Machine-learning estimates, not calculations

When vacancy-assisted C on As sites (with V_As) in charge state 0 in AlAs (zinc-blende) is calculated with ML-HSE06, the rate-limiting migration barrier is 2.57 eV. We ran ML-predicted HSE06 on the interstitial I atom in charge state 0 in diamond and found that its activation energy for migration is 5.62 eV. When As_N with a neighbouring V_N, q = +3 in wurtzite GaN is calculated with surrogate r2SCAN, the migration barrier is 3.13 eV. When the +3 state of N on O moving with a neighbouring V_O in ZnO (wurtzite) is calculated with surrogate r2SCAN, the migration enthalpy is 1.36 eV. We ran ML-predicted r2SCAN on interstitial Nb with charge +2 in SnO2 (rutile) and found that its hopping barrier for long-range diffusion is 1.28 eV. We ran surrogate r2SCAN on the +4 state of diffusing Hf interstitials in rhombohedral YOF and found that its energy barrier for diffusion (excluding formation) is 2.39 eV. We ran surrogate r2SCAN on mobile interstitial Ga [+3] in zinc-blende ZnSe and found that its rate-limiting migration barrier is 1.25 eV. When interstitial In atoms in the +1 charge state in SiC (4H) is calculated with ML-r2SCAN, the migration enthalpy is 2.03 eV.